These calculated values have been blurred a little, so none is exact

approximate HSE06 predicts that the (Cl(O) + Zn(Al)) complex in α-alumina has a pair binding energy ((Cl(O)–Zn(Al))⁰ formed from Cl(O)⁺ + Zn(Al)⁻, positive if bound) of 0.72 eV.

approximate HSE06 gives the (C(N) + Si(Al)) complex in wurtzite aluminum nitride a pair binding energy (neutral pair from neutral constituents, positive if bound) of 4.87 eV.